These calculated values have been blurred a little, so none is exact.

Approximate DFT-HSE06 | a gallium–vacancy defect pair (Ga_{Zn}–Vac_{Zn}) in wurtzite ZnO | association energy for Ga_{Zn}• + Vac_{Zn}× → (Ga_{Zn}-Vac_{Zn})• (isolated defects minus complex) | about 0.53 eV
Within approximate DFT-HSE06, the association energy for E_F at midgap (isolated defects minus complex) for a carbon–zinc defect pair (C_{N}–Zn_{Ga}) in wurtzite GaN (P6₃mc) comes to about -0.51 eV.
Property: association energy for Ca_{Al}′ + Hf_{Al}× → (Ca_{Al}-Hf_{Al})′ (isolated defects minus complex); system: a calcium–hafnium defect pair (Ca_{Al}–Hf_{Al}) in wurtzite AlN (P6₃mc); approximate DFT-r2SCAN value: about 0.44 eV.
Checked the approximate PBE0 association energy for Ga_{Al}× + Si_{Al}• → (Ga_{Al}-Si_{Al})• (isolated defects minus complex) for a gallium–silicon defect pair (Ga_{Al}–Si_{Al}) in theta-Al₂O₃ (C2/m) and got about -0.1 eV.
